ML estimates for known or invented materials (not first-principles results).

[ML-r2SCAN meta-GGA] Ir1 Pd3 Y4 (P213): small-sphere absorption in water over the 700–1350 nm range = 6.3 μm²/μm³
[ML-r2SCAN+rVV10] PtTe2(0001)/Ni2B(101): work function difference (PtTe2 minus Ni2B) = -0.5 eV
[ML-r2SCAN meta-GGA] BiLi3Se4 (I-42m): elastic modulus c13 = 23 GPa
[ML-r2SCAN meta-GGA] O8 Rb3 Ti1 (I-42m): elastic modulus c66 = 19 GPa